# Machine-learning estimates (not first-principles results)

SrPb<sub>2</sub>O<sub>3</sub> in No. 164 was studied in ML-r²SCAN, where its hole mass equals 1.01 m_e. Within ML-r2SCAN+rVV10, 2L-Co(OH)<sub>2</sub> (remark: this method failed a lab check) is found to have a work of separation of 0.621 J/m².